Estimates for ideal, clean interfaces

[estimated r2SCAN+rVV10] W(110) on SrF2(111) (fluorite structure) (remark: this method failed a lab check: a work of adhesion's change between two substrates): interfacial work of separation = 0.62 J/m²
[estimated r2SCAN+rVV10] P-3m1 Pr2O3(0001) on C2/c YNbO4(22-1): interfacial work of separation = 1.72 J/m²
[estimated r2SCAN+rVV10] Au(100) deposited on HoRh(110): interfacial work of separation = 2.98 J/m²
[estimated r2SCAN+rVV10] I41/amd YSi2(103) on Fm-3m HfC(100): interfacial work of separation = 1.93 J/m²
[estimated r2SCAN+rVV10] NdCd(110) deposited on SrIn₂O₄(001) (remark: this method failed a lab check: work of separation): interfacial work of separation = 2.05 J/m²
[estimated r2SCAN+rVV10] Pt₃Te₄(0001) deposited on TiSi₂(021) (Cmcm): interfacial work of separation = 0.84 J/m²
[estimated r2SCAN+rVV10] F-43m YNiBi(110) on Pnma GeSe(100): interfacial work of separation = 1 J/m²
[estimated r2SCAN+rVV10] BaCu₂Se₂(001) deposited on RbDyO₂(101̄4): interfacial work of separation = 0.89 J/m²
[estimated r2SCAN+rVV10] FeNi₃(110) deposited on BaNiO₃(101̄0) (remark: this method failed a lab check: work of separation): interfacial work of separation = 1.27 J/m²
[estimated r2SCAN+rVV10] F-43m HfPdSn(100) on Fm-3m NaI(100): interfacial work of separation = 0.96 J/m²
[estimated r2SCAN+rVV10] Sn(100) deposited on Zr₅Te₆(101̄1): interfacial work of separation = 0.76 J/m²
[estimated r2SCAN+rVV10] polar orthorhombic hafnia-structured HfO₂(100)/Na(110) interface (remark: this method failed a lab check: a work of adhesion's change between two substrates): interfacial work of separation = 0.9 J/m²
[estimated r2SCAN+rVV10] CeO₂(111) deposited on SiO₂(101) (I4̄2d): interfacial work of separation = 2.16 J/m²
[estimated r2SCAN+rVV10] Zr₃Al₃C₅(0001) deposited on Pt₂B(101̄0): interfacial work of separation = 3.36 J/m²
[estimated r2SCAN+rVV10] W₅Si₃(101)/Os(0001) interface (remark: this method has passed no lab check, and failed one on pairs that react): interfacial work of separation = 5.36 J/m²
[estimated r2SCAN+rVV10] Pt(111) deposited on ScSi(001): interfacial work of separation = 4.52 J/m²